glassy 81.1HfO2–8.1Ta2O5–10.8ZrO2 (mol%) by ML-DFT (r2SCAN) (remark: a learned potential made the glass) => low-frequency dielectric constant 19.8
glassy 49.6La2O3–42.5ZrO2–7.9Sc2O3 (mol%) by ML-DFT (r2SCAN) (remark: a learned potential made the glass) => low-frequency dielectric constant 25.2
glassy 62.1ZnO–18Ga2O3–13.7SiO2–6.2Al2O3 (mol%) by ML-DFT (r2SCAN) (remark: a learned potential made the glass) => low-frequency dielectric constant 10.6
glassy 42.9Y2O3–57.1ZrO2 (mol%) by ML-DFT (r2SCAN) (remark: a learned potential made the glass) => low-frequency dielectric constant 20.7
glassy 54Al2O3–23Sc2O3–23ZrO2 (mol%) by ML-DFT (r2SCAN) (remark: a learned potential made the glass) => low-frequency dielectric constant 13.2
glassy 79.5SiO2–20.5Ta2O5 (mol%) by ML-DFT (r2SCAN) (remark: a learned potential made the glass) => low-frequency dielectric constant 6.89
amorphous Si58Mg42 oxynitride with 58% N by ML-DFT (r2SCAN) (remark: a learned potential made the glass) => low-frequency dielectric constant 9.2
glassy 93Al2O3–7Lu2O3 (mol%) by ML-DFT (r2SCAN) (remark: a learned potential made the glass) => low-frequency dielectric constant 8.9
glassy 46.5Y2O3–28.9Ta2O5–24.6HfO2 (mol%) by ML-DFT (r2SCAN) (remark: a learned potential made the glass) => low-frequency dielectric constant 19.7
amorphous Si40Y27Zr27B6 oxide by ML-DFT (r2SCAN) (remark: a learned potential made the glass) => low-frequency dielectric constant 11.9
amorphous Mg90B10 oxynitride with 41% N by ML-DFT (r2SCAN) (remark: a learned potential made the glass) => low-frequency dielectric constant 10.5
glassy 64Ta2O5–32Al2O3–4P2O5 (mol%) by ML-DFT (r2SCAN) (remark: a learned potential made the glass) => low-frequency dielectric constant 13.0
glassy Ti23S67Te10 by ML-DFT (r2SCAN) (remark: a learned potential made the glass) => low-frequency dielectric constant 18.3
glassy As38Se58S4 by ML-DFT (r2SCAN) (remark: a learned potential made the glass) => low-frequency dielectric constant 11.1
amorphous Si72Zn23Ge5 oxide by ML-DFT (r2SCAN) (remark: a learned potential made the glass) => low-frequency dielectric constant 5.19
glassy Ta20Ga4Se72Si4 by ML-DFT (r2SCAN) (remark: a learned potential made the glass) => low-frequency dielectric constant 12.9
glassy Si93N7 (2.312 g/cm3) by ML-DFT (r2SCAN) (remark: a learned potential made the glass) => low-frequency dielectric constant 16.6
amorphous Si91Sc9 oxide by ML-DFT (r2SCAN) (remark: a learned potential made the glass) => low-frequency dielectric constant 4.35
amorphous Sb23Ga18Se59 by ML-DFT (r2SCAN) (remark: a learned potential made the glass) => low-frequency dielectric constant 21.0
glassy 53ZrO2–39SrO–8HfO2 (mol%) by ML-DFT (r2SCAN) (remark: a learned potential made the glass) => low-frequency dielectric constant 17.9
amorphous Y48Hf37Ti15 oxide by ML-DFT (r2SCAN) (remark: a learned potential made the glass) => low-frequency dielectric constant 20.3
glassy 25.8La2O3–37.7HfO2–36.5ZrO2 (mol%) by ML-DFT (r2SCAN) (remark: a learned potential made the glass) => low-frequency dielectric constant 23.1
glassy Al0.36Si0.33Hf0.31O1.108N0.475 by ML-DFT (r2SCAN) (remark: a learned potential made the glass) => low-frequency dielectric constant 11.4
amorphous Al66La17Si17 oxynitride with 50% N by ML-DFT (r2SCAN) (remark: a learned potential made the glass) => low-frequency dielectric constant 12.7
amorphous Ge52Si33Se15 by ML-DFT (r2SCAN) (remark: a learned potential made the glass) => low-frequency dielectric constant 17.6
amorphous Si50In26Al19W5 oxide by ML-DFT (r2SCAN) (remark: a learned potential made the glass) => low-frequency dielectric constant 7.39
amorphous Si57La30Ti13 oxynitride with 53% N by ML-DFT (r2SCAN) (remark: a learned potential made the glass) => low-frequency dielectric constant 16.2
glassy Si0.89B0.11O0.293N1.101 by ML-DFT (r2SCAN) (remark: a learned potential made the glass) => low-frequency dielectric constant 7.43
glassy Co55H20N25 (2.226 g/cm3) by ML-DFT (r2SCAN) (remark: a learned potential made the glass) => low-frequency dielectric constant 14.6
amorphous Sb66Zn19Hf10Si5 oxide by ML-DFT (r2SCAN) (remark: a learned potential made the glass) => low-frequency dielectric constant 14.3
glassy 69.5Ga2O3–11.9GeO2–10.2ZrO2–8.5ZnO (mol%) by ML-DFT (r2SCAN) (remark: a learned potential made the glass) => low-frequency dielectric constant 11.8
glassy Si0.78Hf0.22O1.687N0.209 by ML-DFT (r2SCAN) (remark: a learned potential made the glass) => low-frequency dielectric constant 6.27